Estimates, from a fitted model

Columns: ML-estimated total thermal conductivity [W m⁻¹ K⁻¹]; ML-estimated shear modulus [GPa]
BaNiCO3F2, 2.78 38.2
SnCd₂, 37.8 16.3
Bi₄CoHfO₉, 1.09 42.2
NiK₂Cl₄, 1.36 9.8
RbHg₀.₂Ca₀.₈F₃, 1.71 23.9
Ca₀.₀₇Sr₀.₉₃F₂, 4.56 34.7
CuBaS₂, 1.09 24.7
Ru₃PrS₆, 2.81 53
SnSc₃Na₆Rb₃Se₁₀, 0.78 13.3
Ag9BiSe6, 0.202 13.4
Zn₅Ba₂SiAs₆, 1.25 32.8
Hg₄.₉₂K₀.₀₈Br₂O₄, 0.95 13.8
SrMgAsI, 1.62 21.9
RbSc0.98Fe0.02F4, 2.52 27.2
Ba3AgEu3Si6O20, 2.65 42.1
MgTeS₂, 2.09 18.2
VAlBa₂O₆, 3.19 63
PdC4F6, 2.29 5.6
MoMnAsP₂, 6.1 107
K3Bi2I6Cl3, 0.276 6.9
P₂NiS₆, 5.1 15.2
NiHfSb, 11.0 59
Zn0.95Be0.05Se, 7.4 30.0
Cs₃ScS₆H₆, 0.90 7.5